Machine-learning estimates for known or invented materials (not first-principles results)

When the junction between InAs and In0.4375Al0.5625As0.9375Sb0.0625, pseudomorphic on InP(001) is calculated with ML-HSE06 with spin–orbit coupling (remark: this method failed a lab check), the valence band discontinuity ΔE_v (positive if higher in InAs) is 0.33 eV.
We ran ML-HSE06 with spin–orbit coupling on InAs0.6875P0.3125/In0.8125Al0.1875As0.3125P0.6875 on GaSb(001) (remark: this method failed a lab check) and found that its valence band discontinuity ΔE_v (positive if higher in InAs0.6875P0.3125) is 0.10 eV.
When the junction between GaSb and Al0.9375Ga0.0625As0.3125Sb0.6875, pseudomorphic on CdS0.125Se0.875(001) is calculated with ML-HSE06 with spin–orbit coupling (remark: this method failed a lab check), the valence band discontinuity ΔE_v (positive if higher in GaSb) is 0.59 eV.
When the junction between Al0.5625In0.4375As and AlSb, pseudomorphic on InAs(001) is calculated with ML-HSE06 with spin–orbit coupling (remark: this method failed a lab check), the valence band discontinuity ΔE_v (positive if higher in In0.4375Al0.5625As) is -0.38 eV.